Ca2NiSn8 (P4/mmm) by ML-r²SCAN -> unscreened plasma frequency 4.49 eV
MgZnInNi2Ag2 (Pmm2) by ML-r²SCAN -> unscreened plasma frequency 6.00 eV
La3Pd (Pnma) by ML-r²SCAN -> unscreened plasma frequency 1.86 eV
Ca3Te4Y (Cmmm) by ML-r²SCAN+rVV10 -> unscreened plasma frequency 3.22 eV
Er5Pd2Sb (I4/mcm) by ML-r²SCAN -> unscreened plasma frequency 2.14 eV
HfZr2C3 (C2/m) by ML-r²SCAN -> unscreened plasma frequency 3.43 eV
GeLaPt4 (Cmmm) by ML-r²SCAN -> unscreened plasma frequency 4.54 eV
PdRu4Zr5 (P4/mmm) by ML-r²SCAN -> unscreened plasma frequency 3.91 eV